Si0.92Na0.05Ca0.03Ox glass; ML-r2SCAN (remark: a learned potential made the glass); low-frequency dielectric constant: 4.35
Te0.47Cu0.32S0.13Na0.08 glass; ML-r2SCAN (remark: a learned potential made the glass); low-frequency dielectric constant: 22.9
amorphous Al70Y18Si12 oxynitride with 30% N; ML-r2SCAN (remark: a learned potential made the glass); low-frequency dielectric constant: 10.8
hafnium aluminum calcium oxynitride glass (Hf0.53Al0.3Ca0.17O1.201N0.319); ML-r2SCAN (remark: a learned potential made the glass); low-frequency dielectric constant: 16.2
Ti0.72Pb0.28O1.72 glass; ML-r2SCAN (remark: a learned potential made the glass); low-frequency dielectric constant: 30.3
Al0.53In0.24P0.23O1.73 glass; ML-r2SCAN (remark: a learned potential made the glass); low-frequency dielectric constant: 8.6
silicon aluminum oxynitride glass (Si0.52Al0.48O1.051N0.472); ML-r2SCAN (remark: a learned potential made the glass); low-frequency dielectric constant: 7.42
amorphous Si83Fe17 oxynitride with 71% N; ML-r2SCAN (remark: a learned potential made the glass); low-frequency dielectric constant: 8.5
amorphous Ca73Zr18Sb9 oxide; ML-r2SCAN (remark: a learned potential made the glass); low-frequency dielectric constant: 15.3
silicon strontium oxynitride glass (Si0.51Sr0.49O1.155N0.237); ML-r2SCAN (remark: a learned potential made the glass); low-frequency dielectric constant: 10.1
Ge0.52Se0.26Te0.22 glass; ML-r2SCAN (remark: a learned potential made the glass); low-frequency dielectric constant: 26.2
Zr0.53Ba0.38Ti0.09O1.62 glass; ML-r2SCAN (remark: a learned potential made the glass); low-frequency dielectric constant: 17.9
amorphous Sn51Ba37Hf12 oxide; ML-r2SCAN (remark: a learned potential made the glass); low-frequency dielectric constant: 14.2
silicon barium aluminum oxynitride glass (Si0.65Ba0.26Al0.09O1.171N0.35); ML-r2SCAN (remark: a learned potential made the glass); low-frequency dielectric constant: 8.8
amorphous Ga77Sc13In10 oxide; ML-r2SCAN (remark: a learned potential made the glass); low-frequency dielectric constant: 12.6
silicon titanium oxynitride glass (Si0.67Ti0.33O0.839N0.774); ML-r2SCAN (remark: a learned potential made the glass); low-frequency dielectric constant: 11.4